Estimates, from a fitted model

# ML-estimated Debye characteristic temperature [K]
ZnSiTeO6 (space group P312) = 508
Pd5PAs = 233
Ba0.2Sr0.8Pb3 = 133
Ag0.58Li0.42GaS2 = 292
MnOsCrNiAl (space group Pm-3m) = 407
PrIn2BMo2 = 302
LuNi3B2 = 471
SnGa4Te7 = 184